Properties predicted by machine learning for possibly hypothetical materials (not calculations)

Compound  Space group  System  Functional  Remark  Result
Y₃Au₂ on O-terminated diamond(100)  -  -  ML-r²SCAN  -  interfacial energy per unit area (γ_int) -6.11 J/m2
Ba₃Ni₂PtO₉  #194  migration of the barium vacancy, ion charge: 2, path: the easiest  ML-r2SCAN on a learned potential's paths  -  migration barrier E_m 2.41 eV
SnSe₂(0001) (P-3m1)/Sr₃P₂O₈(0001) (R-3m) heterojunction  -  -  ML-r2SCAN+rVV10 with HSE06 band edges  -  VBM of the film relative to the substrate -0.09 eV
Ga₄Ti₃O₁₂  #12  silicon atom occupying a gallium lattice site  ML-HSE06  further charges may be stable  (1+/0) donor level above the valence band 3.76 eV
Ca₅SnBr₁₂  #12  -  ML-r2SCAN+rVV10  -  enthalpy of formation -2.06 eV per atom
NaBiSi₂O₆  #15  -  ML-r²SCAN  -  ε(0) 12.9
GdMn3AlN4  I41/a  -  ML-HSE06  -  predicted E_g 1.38 eV
(21-31)-oriented Sc₃MoO₆ surface  #148  -  ML-r2SCAN+U  -  valence band maximum below the vacuum level 4.48 eV
amorphous Si19Al4Se43Te34  -  -  ML-r2SCAN+rVV10  a learned potential made the glass  density (d) 4.22 g cm⁻³
P-3m1 Sm2O2S(01-11) on R-3m Bi2Te3(0001)  -  -  ML-r2SCAN+rVV10 with HSE06 band edges  4f levels left out  VBM of the film relative to the substrate -0.55 eV
Nb₅Fe₃  #166  migration of the iron vacancy, path: the easiest  ML-r2SCAN on a learned potential's paths  -  migration barrier E_m 1.28 eV
RbSrSbBr6  P312  -  ML-r2SCAN+rVV10  -  predicted E_g 3.39 eV
Au(001)/La-terminated La₂SiO₅(010)  -  -  ML-r2SCAN+rVV10 with HSE06 band edges  -  Φ_Bn 3.25 eV
Ni₅ZnAl₃B  #160  -  ML-r²SCAN  -  bulk modulus B_0 178 GPa
Zn0.1875Cd0.125Mg0.6875Se/In0.0625Al0.9375As0.5Sb0.5 on InP(001)  -  -  ML-HSE06 with spin–orbit coupling  this method failed a lab check  VBM of the first layer relative to the second layer -1.67 eV
1L-BiOCl/Sb(01-12) interface  -  -  ML-r2SCAN+rVV10 with HSE06 band edges  this method failed a lab check  Φ_Bn -0.17 eV
BaIn₂O₄  #11  -  ML-HSE06  -  predicted E_g 3.81 eV
ZnSe0.0625Te0.9375/Hg0.375Cd0.625S0.6875Te0.3125 on ZnSe0.0625Te0.9375(110)  -  -  ML-HSE06 with spin–orbit coupling  this method failed a lab check  CBM of the second layer relative to the first layer -1.47 eV
(11-20)-oriented InAgSb₃TeSe₃ surface  #143  -  ML-PBEsol  -  work function 4.64 eV
(0001)-oriented Y₂PBr₂ surface  #164  -  ML-r²SCAN  -  surface formation energy 0.03 J/m2
Y₂CuTe  #63  -  ML-r2SCAN+rVV10  -  bulk modulus B_0 68 GPa
BaCu2GeS4  C2221  (010) surface, from the bulk band edges  ML-HSE06  -  valence band maximum below the vacuum level 4.47 eV
Rb₂PdF₆  #225  selenium atom occupying a fluorine lattice site  ML-HSE06  further charges may be stable  (1+/0) donor level above the valence band 2.13 eV
amorphous 32.8Ga₂O₃–31.1La₂O₃–21.3WO₃–14.8SiO₂ (mol%)  -  -  ML-r2SCAN+rVV10  a learned potential made the glass  tensile modulus 75 GPa
a-Ga₅₀Se₅₀  -  -  ML-r2SCAN+rVV10  a learned potential made the glass  tensile modulus 48.1 GPa
BaCrSe₃  #36  -  ML-r2SCAN+rVV10  -  predicted E_g 0.00 eV
HgGa₄Sb₄Te  #160  tin atom occupying an antimony lattice site  ML-DD-RSH-CAM  further charges may be stable  (0/1-) acceptor level above the valence band 0.00 eV
ZrCr2 on Si(110), with segregated S  -  -  ML-r²SCAN  -  interfacial energy per unit area (γ_int) -0.50 J/m2
LaZnAg₂  #11  migration of the silver vacancy, path: the easiest  ML-r2SCAN on a learned potential's paths  -  migration barrier E_m 0.51 eV
NaNi2Sb2  I4/mmm  -  ML-r2SCAN, from the Fermi surface  -  average Drude plasma frequency 4.60 eV
Cs₂Nb₃Tl₂ZnBr₁₃  #74  -  ML-r2SCAN+rVV10  -  hole effective mass m_h* 4.6 mₑ
NaCdFe₂OF₇  #43  -  ML-r2SCAN+U  -  effective mass of electrons 23.6 mₑ